## CaLaPt10 (Pmmm)
ML-DFT (r2SCAN) results
unscreened plasma energy (minimum over polarisation directions): 4.33 eV